These calculated values have been blurred a little, so none is exact

With approximate HSE06, we obtain for an Al(Ga)-Ga(i) pair in GaN (remark: the host may rearrange around Al_Ga–Ga_i(+1)) a binding energy (positive if they attract) (Al_Ga(0) + Ga_i(+1) → Al_Ga–Ga_i(+1)) of -0.42 eV. Calculations on Si on Hf's site next to Si on Hf's site in HfZrO4 (Pc) (an ordered alloy) with approximate HSE06 (remark: some electrons of Si_Hf–Si_Hf(-2) may be the host's own) yield a binding energy (positive if they attract) (Si_Hf(-1) + Si_Hf(-1) → Si_Hf–Si_Hf(-2)) of 0.82 eV. Calculations on a Be(Ga)-S(O) pair in monoclinic Ga2O3 with approximate HSE06 yield a binding energy (positive if they attract) (between neutral defects) of 0.85 eV. Calculations on a Ca(Hf)-Ti(Hf) pair in monoclinic HfO2 with approximate HSE06 (remark: the host may rearrange around Ca_Hf–Ti_Hf(+2); the host may rearrange around Ca_Hf(0)) yield a binding energy (positive if they attract) (Ca_Hf(0) + Ti_Hf(+1) + h⁺ → Ca_Hf–Ti_Hf(+2)) of 0.98 eV.